Estimates, from a fitted model

Columns: ML-estimated band gap [eV]; ML-estimated bulk modulus K [GPa]; ML-estimated formation enthalpy [eV per atom]; ML-estimated melting point T_m [K]; ML-estimated coefficient of thermal conductivity [W/mK]
Mg6SmB4BrO13: 5.80 120 -2.99 1700 2.9
K10Cu3Sn4O12: 2.38 33 -1.54 1000 1.3
CsPbI0.9Br2.1: 2.20 14 -1.31 790 0.24
Tl4SrS3: 1.60 26 -0.81 1000 0.79
Tl0.8Cu0.2AsS2: 1.55 23 -0.28 690 0.64
VSbS2O8: 2.54 29 -1.63 790 2.0
InBi5.75Ag1.75Se11: 0.63 43 -0.33 960 0.53
Na2PdSe8: 1.46 21 -0.43 670 1.0